Approximate values: calculated results with some random noise added.

Next is B substituting for Si in atomic layer 1 of the interface between amorphous Co₀.₅₀Si₀.₅₀ and Si (site 2, coordinated by 3 Co and 4 Si, sample 1), where approximate HSE06+SOC puts the impurity segregation energy from the bulk at about -0.34 eV.
The approximate r²SCAN data give the unrelaxed work of separation for crystalline Nb3Ru on amorphous HfO2 with 4.5 O/nm² between them (remark: a learned potential made the glass) as about 3.73 J m-2.
Within the approximate HSE06 approximation, the complex binding energy for Fermi energy at the conduction band edge (positive = bound) for substitutional nitrogen on the oxygen site neighboring substitutional nitrogen on the oxygen site in alpha-quartz GeO₂ (P3₁21) takes the value -0.69 eV.
With approximate HSE06, the complex binding energy for neutral defects (positive = bound) for Cd on In's site next to S on P's site in zinc-blende InP (F-43m) is 1.81 eV.
Result for hexagonal gallium nitride (112̄0) grown on monoclinic bismuth dioxide (100), approximate r2SCAN+rVV10 with HSE06 band edges level, barrier height for electrons going from BiO₂ to GaN: about 2.22 eV.
Approximate r2SCAN+rVV10 predicts the unrelaxed work of separation W_sep for platinum diselenide monolayer supported on graphite to be about 0.05 J m-2.
With approximate r²SCAN, the upper limit on E_mig for 3D diffusion for Mn migration by the interstitial mechanism in TiO2 (P42/mnm, rutile, charge +3, unpaired electrons: 4) is about 0.9 eV.
Modelling tantalum interstitial migration in θ-Al₂O₃ (5+ charge state) (remark: r2SCAN's barrier changed by +0.77 eV from the smaller supercell to the larger, so it may not be converged in the cell's size; In r2SCAN a form with the displaced host atom further from the guest, or the host further rearranged, lies up to 0.3 eV below the lowest compact form; The r2SCAN search in 240 sites also met a path whose top is at only about 2.1 eV) with approximate HSE06, one finds that the migration barrier height along [0 1 0] is about 1.8 eV.
The approximate HSE06 (Ansatz, unrelaxed) result for the n-SBH change of the P_Si defect coordinated to 1 Ge and 3 Si at site 1 in plane 3 of Si₀.₅Ge₀.₅/a-Ti₀.₃₃(Si,Ge)0.67 junction sample 3 is about -0.90 eV.
The predicted migration barrier for 3D diffusion for phosphorus interstitial migration in zincblende SeZn (1- charge state), using approximate HSE06, is about 0.2 eV.
Question: For a native carbon interstitial neighboring substitutional magnesium on the silicon site in 4H-CSi (P6₃mc) (remark: Mg_Si–C_i can rearrange into a lower defect), what is the complex binding energy for neutral defects (positive = bound) in approximate HSE06? Answer: about 3.64 eV.
